{"compound": "Mo2CoRh5", "space_group": "Amm2", "method": "ML-DFT-r2SCAN", "elastic modulus [GPa]": 350}
{"compound": "BaPbSc2Se4", "space_group": "P1", "method": "ML-r2SCAN+rVV10", "elastic modulus [GPa]": 62}
{"compound": "VNi3Ga2", "space_group": "P4/mmm", "method": "ML-DFT-r2SCAN", "elastic modulus [GPa]": 159}
{"compound": "HfMg2Ti9CO8", "space_group": "#46", "method": "ML-DFT-r2SCAN", "elastic modulus [GPa]": 290}
{"compound": "VW7(P2O7)8", "space_group": "#2", "method": "ML-r2SCAN+U", "elastic modulus [GPa]": 99}
{"compound": "Mn9Cr3Sb4", "space_group": "#164", "method": "ML-DFT-r2SCAN", "elastic modulus [GPa]": 72}
{"compound": "Ni2Pt3In", "space_group": "#123", "method": "ML-DFT-r2SCAN", "elastic modulus [GPa]": 202}
{"compound": "La6Al2NO", "space_group": "#225", "method": "ML-DFT-r2SCAN", "elastic modulus [GPa]": 111}
{"compound": "Ga2Ni9SbRh7N7", "space_group": "#164", "method": "ML-DFT-r2SCAN", "elastic modulus [GPa]": 202}
{"compound": "Ca2Fe2Co3Ge4", "space_group": "Fmmm", "method": "ML-DFT-r2SCAN", "elastic modulus [GPa]": 130}
{"compound": "Zr8O3N", "space_group": "#12", "method": "ML-DFT-r2SCAN", "elastic modulus [GPa]": 247}
{"compound": "Zr2Ti2Ga3Si3", "space_group": "#13", "method": "ML-DFT-r2SCAN", "elastic modulus [GPa]": 224}
{"compound": "Ca2Ti20Cu3P5", "space_group": "#72", "method": "ML-DFT-r2SCAN", "elastic modulus [GPa]": 157}
{"compound": "Zr3GaAg2Sn7O", "space_group": "#44", "method": "ML-DFT-r2SCAN", "elastic modulus [GPa]": 99}
{"compound": "TlSi6O4I4", "space_group": "#59", "method": "ML-DFT-r2SCAN", "elastic modulus [GPa]": 19}
{"compound": "SrMoO2P", "space_group": "#123", "method": "ML-DFT-r2SCAN", "elastic modulus [GPa]": 212}